Bi2SeS2 [R-3m] by ML-r2SCAN and r2SCAN+rVV10 => index of refraction (n) 3.59
Sr2HgS3 [Pnma] by ML-DFT-HSE06 => index of refraction (n) 2.32